Estimates, from a fitted model

Columns: ML-estimated static relative permittivity; ML-estimated total thermal conductivity [W/(m K)]; ML-estimated volume per atom V₀ [Å³/atom]
Ca2TmNbO6 = 26.5 2.30 12.85
ZrHf3O8 = 21.4 4.71 11.49
Sr0.04Ba1.96YbNbCe0.018O6.04 = 34.7 2.91 14.75
Ba5VTa3O15 = 26.1 1.52 14.44
WFeSeO6 = 13.9 2.40 13.15
CsC3Cl13 = 3.82 0.97 27.3
Ir2Gd2SiO9 = 12.8 3.73 12.09
Ba0.3Sr0.7TiO3 [Pm-3m] = 527 5.4 12.18
Ho2P2O7 [Fd-3m] = 10.3 3.51 12.22
BiCrSeO6 = 21.6 3.03 12.31